Rough figures, taken from calculations and perturbed at random.

Entry for C on O's site next to Mg on Ga's site in beta-Ga2O3 (C2/m): approximate PBE0 acceptor ionization energy (-1/0) = about 4.26 eV.
When a Ta–La defect pair (Ta<sub>Hf</sub>–La<sub>Hf</sub>) in polar orthorhombic HfO<sub>2</sub> (Pca2<sub>1</sub>) (remark: the host may rearrange around La_Hf–Ta_Hf(+2)) is treated with approximate DFT-r2SCAN, the (+1/+2) CTL above the VBM is -0.2 eV.
The acceptor ionization energy (-1/0) that approximate DFT-r2SCAN assigns to a vacancy–Al defect pair (V<sub>O</sub>–Al<sub>Hf</sub>) in ferroelectric orthorhombic HfO<sub>2</sub> is 3.85 eV.
Approximate DFT-r2SCAN (-2/-1) CTL above the VBM for a Ta–N defect pair (Ta<sub>W</sub>–N<sub>S</sub>) in 2H-WS<sub>2</sub> (P6<sub>3</sub>/mmc): 0.43 eV.
System: a B–B defect pair (B<sub>Al</sub>–B<sub>Al</sub>) in AlN (remark: some electrons of B_Al–B_Al(-2) may be the host's own); functional: approximate PBE0; (-2/0) CTL above the VBM: about 4.75 eV.
If you need the acceptor ionization energy (-1/0) for a C–C defect pair (C<sub>O</sub>–C<sub>O</sub>) in low quartz (SiO<sub>2</sub>), approximate DFT-HSE06 gives 6.06 eV.
As for a Na–Ge defect pair (Na<sub>i</sub>–Ge<sub>Si</sub>) in α-quartz SiO<sub>2</sub> (remark: the host may rearrange around Ge_Si–Na_i(-1)), the (-1/+1) CTL above the VBM with approximate DFT-r2SCAN comes out at about 3.7 eV.
For S on N's site next to Ti on Al's site in wurtzite AlN (P63mc), the (+1/+2) CTL above the VBM expected from approximate DFT-HSE06 is about 2.60 eV.
